To the reader: each result here is what a machine-learned model estimates the named functional would give, not a calculation or measurement. Some random noise has been added.

Our ML-predicted HSE06 estimate of the binding energy (positive if they attract) (between neutral defects) for a Fe$_{i}$-Ru$_{Ti}$ pair in rutile TiO$_{2}$ (P4$_{2}$/mnm) is 3.05 eV.
ML-predicted HSE06 predicts the total complex binding energy (summed formation energies of the neutral constituents minus that of the neutral cluster) for the vacancy-dopant cluster TeGa3V in diamond cubic silicon to be 6.9 eV.
Q: What is the ML-predicted HSE06 total binding energy (fully separated minus clustered, neutral charge states throughout) for a vacancy with one B and two P on neighbouring lattice sites in Si? A: about 4.12 eV.
ML-predicted HSE06 puts the association energy (energy cost of separating the pair) for neutral defects for the cobalt-oxygen pair (Co_Cd–O_i) in zincblende cadmium telluride (F-43m, no. 216) at 1.53 eV.
Result for scandium at an interstitial site at the interface between Sn and Ge(111) (remark: an idealized interface), ML-predicted r2SCAN level, segregation energy (final minus initial energy as the dopant leaves the semiconductor interior for the best interface site): -2.39 eV.
What does ML-predicted r2SCAN+rVV10 give for the impurity-modified work of separation of Ta-ended Ta2N(0001) coated with Au(111), with 13.5 zirconium atoms per square nanometre at the boundary (remark: this method has passed no lab check, and failed one on pairs that react)? about 3.64 J/m^2.
We report the ML-predicted r2SCAN interface segregation energy (lowest-energy interface site minus semiconductor bulk site) for an interstitial palladium atom where Nb (bcc) meets Ge(001) (remark: an idealized interface) as -2.0 eV.
Note that the ML-predicted r2SCAN interface segregation energy for a single manganese interstitial at the interface that Ge(001) forms with Sc0.9Si0.1O1.55 (remark: an idealized interface; a learned potential made the glass) is about -1.0 eV.
System: an overlayer of Mo(110) on N-ended Ta2N(11-21) with 4.9e14 atoms/cm² of chlorine at the buried interface (remark: this method has passed no lab check, and failed one on pairs that react); functional: ML-predicted r2SCAN+rVV10; relaxed work of separation (impurity left on the energetically preferred surface): about 0.3 J/m^2.
Note that the ML-predicted r2SCAN+rVV10 film-substrate work of separation (including relaxation, with the impurity remaining on the surface where it is more stable) for Au(001) deposited over 7.9e14 nitrogen atoms per square centimetre on Y2SiO5(-111) (remark: this method failed a lab check: a work of adhesion's change between two substrates) is 0.3 J/m^2.
The predicted relaxed work of adhesion for Ru(0001) deposited over 7.9e14 carbon atoms per square centimetre on YVO4(100) (remark: this method failed a lab check: a work of adhesion's change between two substrates), using ML-predicted r2SCAN+rVV10, is 0.9 J/m^2.
For the pair binding energy (neutral defects, isolated defects minus complex) of a N interstitial defect next to a Fe interstitial defect in Ge (germanium), ML-predicted HSE06 yields 2.17 eV.
ML-predicted HSE06 association energy (energy released on pairing) for neutral pair from neutral constituents for the Be–Br complex (Be_Si–Br_Si) in diamond cubic silicon: about 2.9 eV.
The ML-predicted r2SCAN+rVV10 result for the relaxed interfacial work of separation of Hf-ended HfB2(0001) covered first with 8.4e14 phosphorus atoms per square centimetre and then with Zr(0001) (remark: this method has passed no lab check, and failed one on pairs that react) is 3.4 J/m^2.
